A fitted model's guesses for materials that may not exist (not first-principles results):

| Formula | Symmetry | Theory | F_vib including zero-point energy at 200 K [meV/atom] |
|---|---|---|---|
| Ni4Cs3Cl2OF8 | Cc | ML-r2SCAN+U | 18.3 |
| CsRb7Co8Se2S14 | C2/c | ML-r2SCAN+rVV10 | 4.6 |
| GaScF6 | R-3 | ML-DFT (r2SCAN) | 41.9 |
| MgCa5S6 | C2/m | ML-r2SCAN+rVV10 | 22.5 |
| ThS2 | Pnma | ML-DFT (r2SCAN) | 11.2 |
| Os2Ta4Ca8Ba4O27 | P3m1 | ML-DFT (r2SCAN) | 46.3 |
| RuScSrO6 | P312 | ML-DFT (r2SCAN) | 50.4 |
| V2S3 | P6_322 | ML-DFT (r2SCAN) | 37.4 |
| Rh2CuY | Fm-3m | ML-DFT (r2SCAN) | -0.4 |
| InScF6 | R-3 | ML-DFT (r2SCAN) | 33.9 |
| LiMg4CoF12 | P21/m | ML-DFT (r2SCAN) | 49.9 |
| MgSiN2 | Pna2_1 | ML-DFT (r2SCAN) | 95.2 |
| Nb5ZrBa3O12 | P4/nmm | ML-DFT (r2SCAN) | 46.5 |
| Ga3O2F4 | P2_1/c | ML-r2SCAN+U | 48.4 |
| TiBa2SiP4 | F222 | ML-DFT (r2SCAN) | 18.2 |
| BeCaTe2 | I-42d | ML-r2SCAN+rVV10 | 5.6 |
| Be5Si7CO19 | C2/m | ML-DFT (r2SCAN) | 105.1 |
| TiSc2S4 | Fd-3m | ML-DFT (r2SCAN) | 26.3 |
| VTiO4 | Cmcm | ML-r2SCAN+U | 66.6 |
| In4SiSbSN | P-1 | ML-r2SCAN+rVV10 | 7.9 |
| Ge(SO4)2 | C2/m | ML-r2SCAN+rVV10 | 89.4 |
| WN2 | R3m | ML-r2SCAN+rVV10 | 86.3 |
| C18H15ClO4 | P2_1 | ML-r2SCAN+rVV10 | 197.2 |
| FeCsI3 | C2/c | ML-r2SCAN+U+rVV10 | -37.9 |
| SnGeSe4 | P-42c | ML-r2SCAN+rVV10 | -6.3 |
| ThBa3S7 | Imm2 | ML-r2SCAN+rVV10 | 5.5 |
| HoFe2Al | Pmma | ML-DFT (r2SCAN) | 13.7 |
| La3AsN2 | Pmmn | ML-DFT (r2SCAN) | 12.0 |
| VSr5N5 | Pbcm | ML-DFT (r2SCAN) | 35.8 |
| K2SnO6H6 | R-3 | ML-r2SCAN+U | 149.8 |
| Y2O2(CN2) | P-3m1 | ML-DFT (r2SCAN) | 76.8 |
| Pt2IrMo | Pmm2 | ML-DFT (r2SCAN) | 0.9 |